Estimates for ideal, clean interfaces

## P-6m2 TaN(10-10) on P4/mmm TiAlN2(001) [rock salt (100)]
ML-r2SCAN+rVV10 results
interface separation energy: 4.1 J/m²

## BP(100) with a FePt(101) overlayer
ML-r2SCAN+rVV10 results
remark: this method failed a lab check: work of separation
interface separation energy: 3.2 J/m²

## P42/m PdS(110) on I-42d ZnSnSb2(110)
ML-r2SCAN+rVV10 results
interface separation energy: 1 J/m²

## Ca₂Ge(001) with a CuAu₃(100) overlayer
ML-r2SCAN+rVV10 results
remark: this method failed a lab check: work of separation
interface separation energy: 2.3 J/m²

## Ba₅Nb₄O₁₅(0001) with an Ag₂SeO₄(001) overlayer
ML-r2SCAN+rVV10 results
interface separation energy: 0.7 J/m²

## BaAg₅(11-21) with a Nb₄AlC₃(0001) overlayer
ML-r2SCAN+rVV10 results
interface separation energy: 2.6 J/m²

## hexagonal ZnS(10-10) with an YI₃(0001) overlayer
ML-r2SCAN+rVV10 results
interface separation energy: 0.2 J/m²

## Na(110) on MoC(10−11) (tungsten carbide structure)
ML-r2SCAN+rVV10 results
remark: this method has passed no lab check, and failed one on pairs that react
work of interfacial separation per unit area: 1.3 J/m²

## WB₂(10-12) with a MoB₂(01-12) overlayer
ML-r2SCAN+rVV10 results
interface separation energy: 4.3 J/m²

## Pd₃Te₂(110) with a MoSi₂(110) overlayer
ML-r2SCAN+rVV10 results
interface separation energy: 2.6 J/m²

## Fm-3m TbAs(100) on R-3m RbTmS2(0001)
ML-r2SCAN+rVV10 results
remark: this method failed a lab check: work of separation
interface separation energy: 0.3 J/m²

## Sr₃GeO(100) with a ThS₂(011) overlayer
ML-r2SCAN+rVV10 results
interface separation energy: 1.1 J/m²